Machine-learning estimates, not calculations

formula & functional & remark & work of separation [J/m²] \\
\hline
Pnma SrNbO3(010) on P4/nmm LaOBr(001) & ML-r²SCAN+rVV10 & this method failed a lab check: work of separation & 0.87 \\
RuIn3 (101)/cubic C (110) interface & ML-r²SCAN+rVV10 & - & 2.85 \\
Pt3Sn (111) in contact with Si-terminated Ti3SiC2 (0001) & ML-r²SCAN+rVV10 & this method has passed no lab check, and failed one on pairs that react & 3.66 \\
Fm-3m Au(111) on P6222 NbGe2(10-10) & ML-r²SCAN+rVV10 & - & 2.39 \\
Y4C5 (110)/RbDyO2 (10-14) interface & ML-r²SCAN+rVV10 & this method failed a lab check: work of separation & 1.16 \\
CuAl2 (110)/NbO (100) interface & ML-r²SCAN+rVV10 & - & 3.05 \\
MnSb (10-10)/Nb2Se (001) interface & ML-r²SCAN+rVV10 & - & 0.99 \\
ScN (100)/cubic ZnS (110) interface & ML-r²SCAN+rVV10 & - & 0.54 \\